Estimates, from a fitted model

# ML-estimated formation enthalpy [eV/at.]
CoBi2O4 is -1.28
Y3CoO6 is -3.28
Rb2Cr2Se7 is -0.76
SnC is 0.49
Ru3PdO8 is -0.97
Er2H3I9 is -0.93
Bi3Pd2Cl3O5 is -1.11
Mg3Fe2Co3Cu6Se14 is -0.53
V2Mo is -0.10
Ca2Fe3Si3 is -0.42
Sc3Pt is -0.78
SrCuGe4O10 is -2.03
Li2RbYbCl6 (Fm-3m) is -2.35
P4H6C3I6 (P21/c) is 0.02
Cs2Cd2PdCl8 is -1.50